ScTi9S9 in P-1, (-121) surface by an ML model of the study of adsorption in HSE06+D4 (starting from r2SCAN's structures) -> ΔE_H* (HSE06+D4) -0.94 eV
SbSe in P21/c, carriers: electrons by ML-HSE06 with spin-orbit coupling where it matters, over all directions -> CBM effective mass 0.34 m_e